Learned estimates of DFT results for known or invented materials (not first-principles results)

We ran ML-DFT-r2SCAN on the (110) surface of Zn16Hf7MoO32 [C2/m] and found that its surface energy is 1.05 J/m².